Estimates, from a fitted model

Columns: ML-estimated fundamental band gap [eV]; ML-estimated heat conductivity [W/(m K)]; ML-estimated average atomic volume [Å³]; ML-estimated hardness [gigapascals]
C$_{4}$Cd$_{3}$K$_{2}$O$_{12}$: 4.94, 2.13, 12.9, 2.26
Sr2Mg2CoS2O2: 1.87, 2.14, 17.4, 4.85
BiFeO$_{7}$Zn$_{4}$ (P6$_{3}$/mmc): 2.08, 2.72, 12.5, 5.5
Ag$_{2}$RbS$_{6}$Te: 2.05, 0.480, 25, 1.41
TmCl2.98Br0.02O9: 6.92, 1.64, 14.7, 1.72
LiMg$_{0.3}$Sn$_{1.7}$O$_{4}$: 4.21, 5.8, 11.3, 7.6
Tl$_{0.7}$Cs$_{0.3}$AlSe$_{2}$: 2.32, 0.53, 29, 1.31
PbRh$_{4}$Se$_{7}$: 0.38, 1.89, 19.2, 4.60